A fitted model's guesses for known or invented materials (not first-principles results).

Q: What does ML-HSE06 give for ordered Zr₀.₅Ti₀.₅O₂(100) surface (space group I4̄m2, No. 119) (from the bulk band edges)?
A: The ionization energy is 7.7 eV.

Q: What does ML-HSE06 give for Sr₂FeTaO₆(010) surface (space group P2₁/c, No. 14) (from the bulk band edges)?
A: The ionization energy is 7.4 eV.

Q: What does ML-r2SCAN give for CuBe₂AlS₄(0001) surface (space group R3̄, No. 148) (from the bulk band edges)?
A: The ionization energy is 5.5 eV.

Q: What does ML-HSE06 give for Ce₃As₂P₄O₂₁(001) surface (space group P2₁2₁2₁, No. 19) (from the bulk band edges)?
A: The ionization energy is 9.4 eV.

Task: estimate the ML-r2SCAN+U result for Ba₃CoSn₃O₇(110) surface (space group C2/m, No. 12) (from the bulk band edges).
Answer: ionization energy 3.6 eV

Q: What does ML-r2SCAN+rVV10 give for the (001) surface of Ga4Sb3P (space group I-42m) (from the bulk band edges)?
A: The ionization energy is 4.6 eV.

Q: What does ML-r2SCAN+U give for the (100) surface of BaTl4ZnO7 (space group P21) (from the bulk band edges)?
A: The ionization energy is 5.4 eV.

Q: What does ML-HSE06 give for AlGa₂B₃O₉(100) surface (space group C2/m, No. 12) (from the bulk band edges)?
A: The ionization energy is 9.2 eV.

Task: estimate the ML-HSE06 result for the (101) surface of Ra3Zr2S7 (space group I4/mmm) (from the bulk band edges).
Answer: ionization energy 5.2 eV

Q: What does ML-r2SCAN give for the (0001) surface of Cs2SeF6 (space group P-3m1) (from the bulk band edges)?
A: The ionization energy is 5.9 eV.

Task: estimate the ML-r2SCAN+U result for Zn₂Ge₃O₈(0001) surface (space group P6₃mc, No. 186) (from the bulk band edges).
Answer: ionization energy 6.6 eV

Task: estimate the ML-HSE06 result for Ra₂Ti₂V₈O₁₃(112̄0) surface (space group R3c, No. 161) (from the bulk band edges).
Answer: ionization energy 3.4 eV

Q: What does ML-HSE06 give for Ba₆TaBi₃O₁₆(011̄8) surface (space group R3̄m, No. 166) (from the bulk band edges)?
A: The ionization energy is 6.2 eV.

Q: What does ML-r2SCAN give for YScS₃(101) surface (space group Pnma, No. 62) (from the bulk band edges)?
A: The ionization energy is 6.0 eV.

Q: What does ML-r2SCAN+rVV10 give for ordered Rb₀.₅Li₀.₅Cl(100) surface (space group Cmcm, No. 63) (from the bulk band edges)?
A: The ionization energy is 6.7 eV.

Q: What does ML-HSE06 give for mercurous molybdate(121) surface (space group P2/c, No. 13) (from the bulk band edges)?
A: The ionization energy is 7.2 eV.

Q: What does ML-r2SCAN give for BaLiSbSeF₆(112) surface (space group C2/m, No. 12) (from the bulk band edges)?
A: The ionization energy is 6.8 eV.

Task: estimate the ML-r2SCAN result for the (010) surface of Cd(ClO4)2 (space group P21/c) (from the bulk band edges).
Answer: ionization energy 9.5 eV

Q: What does ML-r2SCAN give for KNa₇Mg₄Ge₄S₁₆(110) surface (space group Cc, No. 9) (from the bulk band edges)?
A: The ionization energy is 5.8 eV.

Task: estimate the ML-HSE06 result for lanthanum trihydride(101̄1) surface (space group P6₃/mmc, No. 194) (from the bulk band edges).
Answer: ionization energy 4.4 eV

Q: What does ML-HSE06 give for Y₂MoO₅(201) surface (space group P4/m, No. 83) (from the bulk band edges)?
A: The ionization energy is 5.4 eV.

Task: estimate the ML-r2SCAN+rVV10 result for Eu₄OI₆(112̄0) surface (space group P6₃mc, No. 186) (from the bulk band edges).
Answer: ionization energy 3.7 eV

Q: What does ML-HSE06 give for ZnGa₂SiN₄(213) surface (space group I4̄2m, No. 121) (from the bulk band edges)?
A: The ionization energy is 6.7 eV.

Task: estimate the ML-HSE06 result for FeSeO₃(112̄0) surface (space group R3̄c, No. 167) (from the bulk band edges).
Answer: ionization energy 6.7 eV

Q: What does ML-r2SCAN+U give for CaCu₄O₅(010) surface (space group Pmmn, No. 59) (from the bulk band edges)?
A: The ionization energy is 5.0 eV.

Q: What does ML-HSE06 give for Li₁₅Ge₅Bi₆Se₉(012) surface (space group P1̄, No. 2) (from the bulk band edges)?
A: The ionization energy is 4.4 eV.

Q: What does ML-HSE06 give for ordered Sr₀.₅Ca₀.₅O(101̄7) surface (space group R3̄m, No. 166) (from the bulk band edges)?
A: The ionization energy is 4.4 eV.

Q: What does ML-HSE06 give for BaAl₂Se₄(101̄4) surface (space group R3̄c, No. 167) (from the bulk band edges)?
A: The ionization energy is 6.4 eV.

Q: What does ML-r2SCAN+rVV10 give for Ca₄SnTe₅(110) surface (space group I4, No. 79) (from the bulk band edges)?
A: The ionization energy is 4.7 eV.

Q: What does ML-r2SCAN+U give for CoAsO₄(100) surface (space group C2/m, No. 12) (from the bulk band edges)?
A: The ionization energy is 9.4 eV.

Task: estimate the ML-HSE06 result for Sr₃Be₂Cd₄As₆(011̄2) surface (space group P3̄m1, No. 164) (from the bulk band edges).
Answer: ionization energy 3.9 eV

Q: What does ML-r2SCAN give for cobalt metasilicate(101̄1) surface (space group R3̄, No. 148) (from the bulk band edges)?
A: The ionization energy is 6.9 eV.